# Values estimated by a neural network (not calculations)

Formula	Symmetry	Theory	Result
Hf2GeSb3	P-4m2	ML-r²SCAN	absorption cross section per unit volume of a small sphere in water from 700 to 1350 nm 4.7 μm²/μm³
Ca3Mg2NiAtO14	P21, monoclinic	ML-r2SCAN shifted to the HSE06 gap	direct optical absorption onset E_onset at 1 μm⁻¹ 2.1 eV
TiGeO4	Pmmn	ML-r2SCAN+rVV10	cohesive energy 6.0 eV/atom
Tb2Y2NBi2	I4/mmm, tetragonal	ML-r2SCAN+rVV10	universal anisotropy index A^U 1.4